Estimates for ideal, clean interfaces

ML-estimated r2SCAN+rVV10 gives the body-centered cubic W(111)/rhombohedral Ba₂PCl(0001) interface (remark: this method failed a lab check: work of separation) a W_sep of 0.83 J/m^2.

ML-estimated r2SCAN+rVV10 predicts that the orthorhombic Ge₂ON₂(110)/hexagonal ZnO(112̄0) interface has a W_sep of 2.27 J/m^2.

ML-estimated r2SCAN+rVV10 predicts that Au(001) on LaInO3(100) (orthorhombic perovskite structure) (remark: this method failed a lab check: a work of adhesion's change between two substrates) has a W_sep of 1.12 J/m^2.

ML-estimated r2SCAN+rVV10 gives the hexagonal WB₂(0001)/cubic ScSb(100) interface a W_sep of 2.9 J/m^2.

ML-estimated r2SCAN+rVV10 predicts that the monoclinic CuAl(001)/cubic PbSe(100) interface (remark: this method failed a lab check: work of separation) has a W_sep of 1.25 J/m^2.

ML-estimated r2SCAN+rVV10 gives the hexagonal Sm(0001)/orthorhombic Mo₂C(101) interface a W_sep of 3.77 J/m^2.

ML-estimated r2SCAN+rVV10 gives Fm-3m Co(111) on Pm-3m Pd3Sn(100) a W_sep of 3.41 J/m^2.

ML-estimated r2SCAN+rVV10 gives the monoclinic Pd₅B₂(100)/tetragonal Ba₂PbO₄(110) interface (remark: this method failed a lab check: work of separation) a W_sep of 1.69 J/m^2.

ML-estimated r2SCAN+rVV10 predicts that the orthorhombic Ir₂Si(100)/CsCl-type YAg(110) interface has a W_sep of 4.09 J/m^2.

ML-estimated r2SCAN+rVV10 gives the hexagonal Hf₅Si₃(101̄0)/cubic Si(110) interface (remark: this method failed a lab check: work of separation) a W_sep of 3.72 J/m^2.

ML-estimated r2SCAN+rVV10 gives Fm-3m Ca(111) on I4/mmm TiH2(112) a W_sep of 1.44 J/m^2.

ML-estimated r2SCAN+rVV10 predicts that P63cm GdInO3(10-10) on P42/mnm MgF2(110) has a W_sep of 1.06 J/m^2.

ML-estimated r2SCAN+rVV10 predicts that the orthorhombic Cu₂SnTe₃(010)/monoclinic HgCdO₂(111̄) interface (remark: this method failed a lab check: work of separation) has a W_sep of 0.51 J/m^2.

ML-estimated r2SCAN+rVV10 predicts that Fm-3m YH2(111) on P63/mmc Hf(10-10) has a W_sep of 2.3 J/m^2.

ML-estimated r2SCAN+rVV10 predicts that the cubic CuCl(100)/cubic ZrO₂(110) interface has a W_sep of 0.86 J/m^2.

ML-estimated r2SCAN+rVV10 gives the body-centered cubic Mo(111)/hexagonal Hf(101̄1) interface a W_sep of 4.31 J/m^2.